Estimated by a model fitted to DFT

estimated HSE06 gives Be on Hf's site next to La on Hf's site in baddeleyite-type HfO2 a binding energy of the neutral pair of 1.95 eV.

ML-estimated HSE06 gives calcium in place of one silicon atom paired with sodium on the silicon site in α-quartz SiO2 a binding energy for all-neutral constituents of 1.76 eV.

ML-estimated HSE06 predicts that a complex of Pd on the Si sublattice and the F interstitial at nearest-neighbour separation in diamond cubic Si (Fd-3m) has a reaction energy gain for Pd_Si(-1) + F_i(+1) → Pd_Si–F_i(0) of 1.05 eV.

ML-estimated HSE06 predicts that the S_C-Ni_i pair in 4H-SiC has a neutral-state association energy of 1.01 eV.